Machine-learning estimates, not calculations

With estimated r2SCAN+rVV10, we obtain for Im-3m Ta(100) on I4/mmm TiGa3(112) a work of separation of 3.59 J/m². Calculations on Fm-3m ThGe(100) on I-42d MgGeAs2(110) with estimated r2SCAN+rVV10 (remark: this method failed a lab check: work of separation) yield a work of separation of 1.2 J/m². With estimated r2SCAN+rVV10, we obtain for WS2 (0001)/AgCoO2 (0001) a work of separation of 0.95 J/m². Calculations on Mn2Au (001)/SrZnO2 (101) with estimated r2SCAN+rVV10 (remark: this method failed a lab check: work of separation) yield a work of separation of 2.14 J/m². Calculations on YFeO3 (100)/GdAlO3 (100) with estimated r2SCAN+rVV10 yield a work of separation of 3.66 J/m². With estimated r2SCAN+rVV10, we obtain for GaAs (100)/cubic CdS (100) a work of separation of 2.21 J/m². Calculations on Li (110) on top of LiYF4 (112) with estimated r2SCAN+rVV10 (remark: this method failed a lab check: a work of adhesion's change between two substrates) yield a work of separation of 0.77 J/m². With estimated r2SCAN+rVV10, we obtain for Ru5Si3 (010)/Tm2O2S (0001) (remark: this method failed a lab check: work of separation) a work of separation of 1.7 J/m².